Predictions of a model fitted to DFT for possibly hypothetical materials (not simulated directly)

ML-RPBE run on Ga4AsP3 (Amm2), (010) surface finished: RPBE adsorption energy of N = 1.38 eV